These calculated values have been blurred a little, so none is exact

Compound  Symmetry  System  Method  Result
4H-silicon carbide  -  silicon-site titanium complexed with silicon-site magnesium  approximate HSE06  binding energy for Mg_{Si}^0 + Ti_{Si}^0 -> (Mg_{Si}-Ti_{Si})^0 (> 0 is attractive) 0.49 eV
hafnia (HfO2)  Pca21, orthorhombic  hafnium-site yttrium complexed with hafnium-site magnesium  approximate HSE06  binding energy for Mg_{Hf}^2- + Y_{Hf}^1- -> (Mg_{Hf}-Y_{Hf})^3- (> 0 is attractive) 0.16 eV